- Pd with C in solid solution (550 K): ML-r2SCAN GB segregation free energy -0.26 eV
- Al with Au in solid solution (650 K): ML-r2SCAN GB segregation free energy -0.44 eV
- Al with W in solid solution (750 K): ML-r2SCAN GB segregation free energy -0.35 eV
- Al with Ba in solid solution (550 K): ML-r2SCAN GB segregation free energy -2.25 eV
- Cu with Ba in solid solution (450 K): ML-r2SCAN GB segregation free energy -2.33 eV
- Ti solute in hcp Co at 650 K: ML-r2SCAN GB segregation free energy -0.31 eV
- Al with F in solid solution (750 K): ML-r2SCAN GB segregation free energy -0.73 eV
- Pd with Zn in solid solution (650 K): ML-r2SCAN GB segregation free energy -0.11 eV
- Pt with Re in solid solution (900 K): ML-r2SCAN GB segregation free energy 0.00 eV
- Ni with O in solid solution (800 K): ML-r2SCAN GB segregation free energy -1.28 eV
- Ni with Bi in solid solution (650 K): ML-r2SCAN GB segregation free energy -1.15 eV
- Ru in hcp Co at 800 K: ML-r2SCAN GB segregation free energy -0.20 eV
- Al with Ga in solid solution (850 K): ML-r2SCAN GB segregation free energy -0.24 eV
- Sn solute in hcp Co at 650 K: ML-r2SCAN GB segregation free energy -0.56 eV
- Ru solute in hcp Co at 600 K: ML-r2SCAN GB segregation free energy -0.20 eV
- Al with Pd in solid solution (450 K): ML-r2SCAN GB segregation free energy -0.39 eV
- Ni with Ge in solid solution (550 K): ML-r2SCAN GB segregation free energy -0.38 eV
- Cu with H in solid solution (700 K): ML-r2SCAN GB segregation free energy -0.20 eV
- Mo with H in solid solution (550 K): ML-r2SCAN GB segregation free energy -0.87 eV
- Ti with Tc in solid solution (800 K): ML-r2SCAN GB segregation free energy -0.44 eV
- Ir with Zn in solid solution (500 K): ML-r2SCAN GB segregation free energy -0.32 eV
- Ru in Ti at 900 K: ML-r2SCAN GB segregation free energy -0.53 eV
- Co with Ru in solid solution (650 K): ML-r2SCAN GB segregation free energy -0.23 eV
- Ti with Bi in solid solution (650 K): ML-r2SCAN GB segregation free energy -0.38 eV
- Cu with Rh in solid solution (700 K): ML-r2SCAN GB segregation free energy -0.13 eV
- Ni with Y in solid solution (800 K): ML-r2SCAN GB segregation free energy -1.67 eV
- Ti with As in solid solution (450 K): ML-r2SCAN GB segregation free energy -0.48 eV
- Cu with P in solid solution (900 K): ML-r2SCAN GB segregation free energy -0.83 eV
- Cu with Mg in solid solution (650 K): ML-r2SCAN GB segregation free energy -0.46 eV
- Zr in hcp Co at 550 K: ML-r2SCAN GB segregation free energy -0.90 eV
- Ag with K in solid solution (600 K): ML-r2SCAN GB segregation free energy -0.82 eV
- Al with W in solid solution (400 K): ML-r2SCAN GB segregation free energy -0.37 eV